SrAg₆As₆ [Immm, No. 71] / ML-r2SCAN / volume: 20.8 Å³/atom
CaRhIrSn2 [P4/nmm] / ML-r2SCAN / width of hyperbolic range: 0.000 eV